crystal, symmetry, functional, plasma frequency ω_p [eV]
HfNi5Si2, #71, ML-DFT (r2SCAN), 3.34
Hf3Os3Ge2Zr, C2/c, ML-DFT (r2SCAN), 2.68
YZr4Ru5, #166, ML-DFT (r2SCAN), 4.55
Y3InCo2Bi2, #38, ML-DFT (r2SCAN), 1.62
Sr3La3Sn2Au2, #139, ML-DFT (r2SCAN), 2.02
Ta6TiNb6Rh3, P1, ML-DFT (r2SCAN), 3.89
Pd3Mn4P, #139, ML-DFT (r2SCAN), 2.70
TiCu2Zn, #225, ML-DFT (r2SCAN), 4.18